These notes report only estimates from a machine-learned model of what the named methods would give, not calculations or measurements. Some random noise has been added.

When the Sc interstitial added to the Sb4V cluster in Si is treated with surrogate HSE06, the trapping energy (energy released when the neutral cluster binds one more neutral interstitial) is about 1.1 eV.
For the Co–O complex (Co_Si–O_Ge) in zinc-blende Si0.5Ge0.5 (an ordered alloy), the pairing energy (neutral pair from neutral constituents, energy cost of separating the pair) expected from surrogate HSE06 is about 1.6 eV.
The surrogate HSE06 value of the binding energy (positive if they attract) (between neutral defects) for a Cd–Zr defect pair (Cd(Si)–Zr(Si)) in diamond cubic Si (Fd-3m, cubic) is about 1.1 eV.
The binding energy (positive if they attract) (between neutral defects) for As_Si–Li_Si in zinc blende Si0.5Ge0.5 (F-43m, #216, compositionally ordered alloy), according to surrogate HSE06, is 1.16 eV.
Property: E_bind (neutral pair from neutral constituents, energy cost of separating the pair); system: Mn on Si's site next to Ti on Si's site in diamond cubic Si (Fd-3m); surrogate HSE06 value: about 2.0 eV.
Modelling the AsB3V cluster in Ge (remark: all defects neutral) with surrogate HSE06, one finds that the cumulative binding energy is about 1.95 eV.
This section concerns the W-Au pair (W<sub>Si</sub>–Au<sub>Si</sub>) in Si, whose E<sub>b</sub> (neutral pair from neutral constituents, isolated defects minus complex) in surrogate HSE06 is 0.35 eV.
The surrogate HSE06 data give the stepwise interstitial binding energy for H at an interstitial site bound to a single Sn4V defect in Si (remark: all defects neutral) as 1.4 eV.
Modelling a carbon–cobalt defect pair (C_i–Co_Ge) in zinc blende Si0.5Ge0.5 (atomically ordered alloy) with surrogate HSE06, one finds that the binding energy E_b (neutral defects, energy cost of separating the pair) is 1.9 eV.
Entry for a vacancy whose nearest neighbours include three In and one As in diamond-cubic germanium (remark: all defects neutral): surrogate HSE06 overall binding energy = 4.6 eV.
For a vacancy on the Ge sublattice neighboring an interstitial Li atom in zinc-blende SiGe (ordered alloy), the binding energy (positive if they attract) (between neutral defects) at the surrogate HSE06 level of theory is 1.2 eV.
In surrogate HSE06, the incremental interstitial binding energy associated with a vacancy whose nearest neighbours include two Be in diamond cubic Si (Fd-3m) with a single Sc interstitial attached (remark: all defects neutral) is about 3.65 eV.
In surrogate HSE06, the interstitial trapping energy associated with silicon-I containing Sc at an interstitial site attached to the vacancy-centred N4V cluster (remark: all defects neutral) is 2.16 eV.
In this work, the interstitial trapping energy for the complex formed when one S atom in an interstitial position joins a vacancy with three P on neighbouring lattice sites in diamond-cubic Ge (remark: all defects neutral) at the surrogate HSE06 level is 1.8 eV.
In the surrogate HSE06 description of Ge (germanium) containing an interstitial S atom attached to a vacancy decorated with four Ga on adjacent substitutional sites (remark: all defects neutral), the stepwise interstitial binding energy is about 5.8 eV.
For a substitutional vanadium atom neighboring a gold interstitial defect in diamond-cubic Ge (Fd-3m), we find the surrogate HSE06 pair binding energy (neutral defects, energy released on pairing) to be about 2.2 eV.
Turning to sulfur in an interstitial position complexed with nitrogen in an interstitial position in diamond-cubic Ge, the surrogate HSE06 pair binding energy (positive means attraction) for neutral defects amounts to 2.06 eV.
We consider interstitial Cr next to interstitial W in diamond cubic Si (Fd-3m), for which the surrogate HSE06 binding energy (positive if they attract) (between neutral defects) is 1.3 eV.
